# Learned estimates of DFT results for possibly hypothetical materials (not simulated directly)

At the ML-DFT-r2SCAN level, BiNaOSe (P4/nmm) shows a K0 of 53 GPa.